These calculated values have been blurred a little, so none is exact

| Compound | Symmetry | Case | Theory | Remark | Result |
|---|---|---|---|---|---|
| 4H-SiC | P6$_{3}$mc | pair made of N on the C site and O in an interstitial position (N$_{\mathrm{C}}$–O$_{\mathrm{i}}$) | approximate HSE | - | E$_{b}$ (neutral pair from neutral constituents, positive means attraction) 0.93 eV |
| sapphire (Al$_{2}$O$_{3}$) | - | pair made of La on the Al site and a missing Al atom (La$_{\mathrm{Al}}$–v$_{\mathrm{Al}}$) | approximate HSE | La_Al–v_Al(+2) can rearrange into a lower defect; the host may rearrange around La_Al–v_Al(+2); La_Al–v_Al can rearrange into a lower defect; the host may rearrange around v_Al(+1); v_Al can rearrange into a lower defect | E$_{b}$ ((La$_{\mathrm{Al}}$–v$_{\mathrm{Al}}$)$^{2+}$ from La$_{\mathrm{Al}}^{+}$ + v$_{\mathrm{Al}}^{+}$, positive means attraction) 1.58 eV |